Estimates, from a fitted model

For each compound: ML-estimated elastic constant c33 [GPa]; ML-estimated volume per atom [Å³ per atom]; ML-estimated polycrystalline bulk modulus [GPa]
InPt₂Tb₂: 150, 21.7, 103
InTaB₆S₁₃: 40, 21.2, 21.2
CrFe2: 300, 11.64, 187
ErVS4: 110, 21.6, 60
Sn₂K₁₆Ge₃Sb₁₂: 35, 36.6, 17.2
Mg0.029Hf0.029Al0.9043Zn0.0377N: 340, 10.72, 196
R-3m AgTbS2: 100, 22.2, 64
SrMg3SiF4: 120, 15.44, 67
B₀.₀₂Sn₀.₉₈: 80, 28.1, 52